Machine-learning estimates, not calculations

According to ML-estimated r2SCAN+rVV10, Fm-3m ScSb(100) on F-43m BN(100) (remark: this method failed a lab check: work of separation) has a work of separation of 1.2 J/m².
At the ML-estimated r2SCAN+rVV10 level, the LaSb (100)/GaP (110) interface (remark: this method failed a lab check: work of separation) shows a work of separation of 0.72 J/m².
At the ML-estimated r2SCAN+rVV10 level, the InGaO3 (10-10)/ZnSe (110) interface shows a work of separation of 0.57 J/m².
According to ML-estimated r2SCAN+rVV10, the VNi3 (101)/Li2S (111) interface (remark: this method failed a lab check: work of separation) has a work of separation of 1.29 J/m².